| Formula | Symmetry | Case | Functional | Result |
|---|---|---|---|---|
| Mo₃H₄LiN₇O | P1̄, No. 2 | at 300 K | ML-r2SCAN+rVV10 | isotopically pure lattice thermal conductivity 13.0 W/(m K) |
| CaLa₂HfO₆ | R3, No. 146 | temperature: 300 | ML-DFT (r2SCAN) | mean lattice thermal conductivity with one isotope of each element at 300 K by the Boltzmann equation in r2SCAN 4.1 W/(m K) |
| Ba₃Sn₂ | P4₃2₁2, No. 96 | at 300 K | ML-DFT (r2SCAN) | isotopically pure lattice thermal conductivity 0.74 W/(m K) |
| CaPtWO6 | R-3m | at 300 K | ML-DFT (r2SCAN) | isotopically pure lattice thermal conductivity 8.2 W/(m K) |
| CsLiZnSe₂ | I4̄m2, No. 119 | at 300 K | ML-DFT (r2SCAN) | isotopically pure lattice thermal conductivity 2.10 W/(m K) |
| LiRhS₂ | P3m1, No. 156 | - | ML-r2SCAN+rVV10 | mean lattice thermal conductivity with one isotope of each element at 300 K by the Boltzmann equation in r2SCAN 20.3 W/(m K) |
| ordered Sr₀.₅Ca₀.₅Te | R3̄m, No. 166 | at 300 K | ML-r2SCAN+rVV10 | isotopically pure lattice thermal conductivity 7.1 W/(m K) |
| BaCaSnSb₂ | Cmc2₁, No. 36 | at 300 K | ML-r2SCAN+rVV10 | isotopically pure lattice thermal conductivity 0.76 W/(m K) |
| Li3Y3MgGe4O15 | C2 | at 300 K | ML-DFT (r2SCAN) | isotopically pure lattice thermal conductivity 3.4 W/(m K) |
| Tl₂ThTe₃ | C2/m, No. 12 | - | ML-r2SCAN+rVV10 | mean lattice thermal conductivity with one isotope of each element at 300 K by the Boltzmann equation in r2SCAN 0.65 W/(m K) |
| Cu₂HfTe₂Se | C2/m, No. 12 | - | ML-r2SCAN+rVV10 | mean lattice thermal conductivity with one isotope of each element at 300 K by the Boltzmann equation in r2SCAN 2.59 W/(m K) |
| Sr3Li5Mg3Si3CN11 | P-1 | at 300 K | ML-DFT (r2SCAN) | isotopically pure lattice thermal conductivity 3.5 W/(m K) |
| La3LuO6 | Cmc21 | at 300 K | ML-DFT (r2SCAN) | isotopically pure lattice thermal conductivity 3.05 W/(m K) |
| Zn3In2Te6 | C2 | temperature: 300 | ML-DFT (r2SCAN) | mean lattice thermal conductivity with one isotope of each element at 300 K by the Boltzmann equation in r2SCAN 3.9 W/(m K) |
| RbTlAu2S2 | P-3c1 | at 300 K | ML-r2SCAN+rVV10 | isotopically pure lattice thermal conductivity 0.51 W/(m K) |
| Y₂C₃S₃N₁₀ | P6̄2c, No. 190 | at 300 K | ML-DFT (r2SCAN) | isotopically pure lattice thermal conductivity 1.83 W/(m K) |
| Gd₃Si₂BiSe₆O₄ | R3̄, No. 148 | at 300 K | ML-DFT (r2SCAN) | isotopically pure lattice thermal conductivity 0.83 W/(m K) |
| AlGa₂S₃ | Pnnm, No. 58 | temperature: 300 | ML-r2SCAN+rVV10 | mean lattice thermal conductivity with one isotope of each element at 300 K by the Boltzmann equation in r2SCAN 11.2 W/(m K) |
| ZnGe₂P₂ | P1, No. 1 | temperature: 300 | ML-r2SCAN+rVV10 | mean lattice thermal conductivity with one isotope of each element at 300 K by the Boltzmann equation in r2SCAN 20.6 W/(m K) |
| ordered Bi₂Te₂.₅S₀.₅ | R3̄m, No. 166 | - | ML-r2SCAN+rVV10 | mean lattice thermal conductivity with one isotope of each element at 300 K by the Boltzmann equation in r2SCAN 1.45 W/(m K) |
| CdZn2S3 | Fdd2 | - | ML-DFT (r2SCAN) | mean lattice thermal conductivity with one isotope of each element at 300 K by the Boltzmann equation in r2SCAN 9.1 W/(m K) |
| Ca4SiTeSe5 | Pm-3m | - | ML-DFT (r2SCAN) | mean lattice thermal conductivity with one isotope of each element at 300 K by the Boltzmann equation in r2SCAN 1.58 W/(m K) |
| CdGe₃AsS₉ | Cm, No. 8 | - | ML-r2SCAN+rVV10 | mean lattice thermal conductivity with one isotope of each element at 300 K by the Boltzmann equation in r2SCAN 1.05 W/(m K) |
| ScGa₃O₆ | R3̄m, No. 166 | at 300 K | ML-DFT (r2SCAN) | isotopically pure lattice thermal conductivity 12.4 W/(m K) |